Machine-learning estimates, not calculations

the MoC (10-10)/YB6 (110) interface was studied in ML-estimated r2SCAN+rVV10, where its work of separation equals 4.5 J/m².